Learned estimates of DFT results (not simulated directly):

Crystal	Space group	Case	Theory	Remark	Result
cubic LaS12Sc7	Pn-3, No. 201	lanthanum-on-scandium antisite defect, optimal growth conditions for forming the defect	ML-r2SCAN with HSE06 band edges	further charges may be stable	formation energy for EF in the middle of the band gap 0.83 eV
monoclinic H10In3LuN18	P2/m, No. 10	manganese replacing indium	ML-DD-RSH-CAM	further charges may be stable	(+1/0) level relative to the valence band maximum 1.07 eV
triclinic F18I27Np5Re6Ti4	P-1, No. 2	-	ML-r2SCAN+rVV10	-	compression modulus 16.9 GPa
hexagonal AlGe2Re3	P63/mmc, No. 194	(10-11) slab	ML-DFT (r2SCAN)	-	γ_surf 1.82 J/m²